Estimated by a model fitted to DFT

When cubic ScPt(110)/hexagonal Dy(0001) is calculated with ML-predicted r²SCAN+rVV10, the work of separation is 2.62 J/m².

When half-Heusler LiAlGe(110)/cubic NaBr(110) is calculated with ML-predicted r²SCAN+rVV10, the work of separation is 0.66 J/m².

We ran ML-predicted r²SCAN+rVV10 on rhombohedral LaSb5O12(10-14)/tetragonal SrMoO4(101) and found that its work of separation is 0.53 J/m².

When monoclinic Co2Al9(101)/hexagonal Ho(0001) is calculated with ML-predicted r²SCAN+rVV10, the work of separation is 3.2 J/m².

We ran ML-predicted r²SCAN+rVV10 on body-centered tetragonal In(110)/rhombohedral CaCN2(11-20) (remark: this method failed a lab check: work of separation) and found that its work of separation is 0.52 J/m².

When orthorhombic Ba2ZnBi2(010)/rhombohedral Ca2PI(0001) is calculated with ML-predicted r²SCAN+rVV10, the work of separation is 0.27 J/m².

We ran ML-predicted r²SCAN+rVV10 on Fm-3m Th(111) on Fm-3m NdN(100) (remark: this method failed a lab check: work of separation) and found that its work of separation is 1.8 J/m².

When P21 Te2O5(001) on Pnma BaCO3(001) is calculated with ML-predicted r²SCAN+rVV10, the work of separation is 0.33 J/m².